These calculated values have been blurred a little, so none is exact

Task: estimate the approximate HSE06 result for C on Al's site next to a vacancy of O in α-Al2O3 in R-3c (remark: C_Al–v_O(-2) can rearrange into a lower defect; C_Al–v_O(-4) can rearrange into a lower defect; C_Al–v_O(-4) may not be converged; C_Al–v_O can rearrange into a lower defect; the host may rearrange around C_Al–v_O(-4)).
Answer: trap level E_t − E_v (-2/-4) 6.66 eV

Q: What does approximate HSE06 give for an O interstitial neighboring an Al substitutional on Ga (O_i–Al_Ga) in monoclinic gallia (remark: the host may rearrange around Al_Ga–O_i(+2))?
A: The trap level E_t − E_v (+2/+1) is 0.79 eV.

Q: What does approximate HSE06 give for an O substitutional on N neighboring a Ge substitutional on Ga (ON–GeGa) in hexagonal gallium(III) nitride?
A: The trap level E_t − E_v (+2/0) is 2.83 eV.

Q: What does approximate HSE06 give for F on C's site next to a vacancy of C in 4H-SiC in P63mc?
A: The trap level E_t − E_v (+1/0) is 2.24 eV.

Task: estimate the approximate HSE06 result for a Sn substitutional on Hf neighboring a Lu substitutional on Hf (SnHf–LuHf) in baddeleyite-type hafnium dioxide.
Answer: trap level E_t − E_v (0/-1) 0.81 eV

Task: estimate the approximate HSE06 result for a N substitutional on O neighboring a N substitutional on O (NO–NO) in ZrSiO4 (zirconium orthosilicate) in No. 141.
Answer: trap level E_t − E_v (+1/0) 2.38 eV

Task: estimate the approximate HSE06 result for Be on Al's site next to Ca on Al's site in wurtzite AlN in P63mc.
Answer: trap level E_t − E_v (-1/-2) 2.04 eV

Task: estimate the approximate HSE06 result for C on O's site next to Mg on Si's site in α-quartz SiO2 in P3221 (remark: C_O–Mg_Si(-3) may not be converged; C_O–Mg_Si(-4) may not be converged).
Answer: trap level E_t − E_v (-3/-4) 7.4 eV